Wherever a method is named below, the value is a machine-learned estimate of what it would give, not a calculation or measurement. Some random noise has been added.

For the Co_i defect attached to a cluster of one In substituted next to a vacancy in Si (Fd-3m), the incremental binding energy (separate cluster and interstitial minus the combined complex, all neutral) expected from ML-estimated HSE06 is 2.6 eV.
The binding energy (energy released when two neutral defects form a neutral pair) for substitutional Ni with a single vacancy as its nearest neighbour in Ge (Fd-3m), according to ML-estimated HSE06, is about 0.9 eV.
System: the vacancy-centred C3InV cluster in Ge (Fd-3m) (remark: all defects neutral); functional: ML-estimated HSE06; total vacancy-dopant binding energy: about 1.1 eV.
The neutral-interstitial binding energy obtained with ML-estimated HSE06 for the complex formed when interstitial Fe joins a complex of one vacancy and two P on adjoining lattice sites in Si (Fd-3m) is 3.49 eV.
In this work, the binding energy (drop in energy from two distant neutral defects to one neutral pair) for substitutional Mg on the Si site adjacent to substitutional Sn on the Ge site in SiGe (F-43m) at the ML-estimated HSE06 level is about 0.3 eV.
We report the ML-estimated HSE06 neutral-interstitial binding energy for a single Pt interstitial attached to a vacant site bordered by four Se in substitutional positions in germanium as about 1.7 eV.
Density functional theory with ML-estimated HSE06 puts the binding energy of the added interstitial for one Ru atom in an interstitial position attached to a single Al2V defect in germanium (remark: all defects neutral) at about 3.24 eV.
With ML-estimated HSE06, the neutral-state binding energy for the nearest-neighbour configuration of vanadium on the Si sublattice and Co occupying one Si site in SiGe is 1.0 eV.
The attachment energy (one extra neutral interstitial joining a neutral cluster, positive if bound) that ML-estimated HSE06 assigns to the Ru interstitial held at the CV cluster in silicon is 4.7 eV.
With exchange and correlation described by ML-estimated HSE06, the neutral-pair binding energy for the Hf-on-Ge substitution and the As-on-Si substitution on neighbouring sites in SiGe is 1.7 eV.
The ML-estimated HSE06 prediction for the attachment energy (one extra neutral interstitial joining a neutral cluster, positive if bound) of the C interstitial bound to a vacancy with four Ga on neighbouring lattice sites in Si (Fd-3m) is about 3.72 eV.
The binding energy of the added interstitial for the S interstitial added to a vacancy with three P on neighbouring lattice sites in Si (Fd-3m) (remark: all defects neutral), according to ML-estimated HSE06, is 2.6 eV.
According to ML-estimated HSE06, the interstitial-to-cluster binding energy for interstitial Zn bound to a vacancy whose nearest neighbours include two Zn in germanium (remark: all defects neutral) equals 3.75 eV.
According to ML-estimated HSE06, the incremental interstitial binding energy for an extra Sc atom between lattice sites held at the vacancy-centred Ga4V cluster in silicon (remark: all defects neutral) equals 2.0 eV.
For the PV cluster in Si (Fd-3m) with a single Mn interstitial attached (remark: all defects neutral), the ML-estimated HSE06 incremental interstitial binding energy is 3.6 eV.
